Estimates, from a fitted model

# ML-estimated bulk modulus [GPa]; ML-estimated volume per atom [Å³/atom]; ML-estimated melting point T_m [K]
PdNiO2, 180, 10.54, 1709
F2, 4.0, 15.15, 78.0
P3m1 BiTeCl0.02Br0.98, 22, 34.3, 781
Na2CuPbN6O12, 28, 12.95, 590
MnPt7, 250, 14.97, 1855
Al4Ga15N19, 200, 11.24, 2251
Al2.01SiH0.43O4.57F1.43, 160, 9.37, 1568
Cs3Cr2O4, 37, 20.7, 1340
Ge4NdSb12, 53, 27.4, 860
Ni4Ga0.73Sn11.27, 90, 20.7, 889
AuCrS4, 44, 19.32, 1143
C2/c NaY(SiO3)2, 90, 12.44, 1719
La2Si4CN6, 160, 12.41, 2095
BaYb3O, 38, 29.8, 1362
NaCr0.9Rh0.1Si2O6, 130, 10.52, 1749
Tm2Pb2C2S9, 39, 21.7, 1125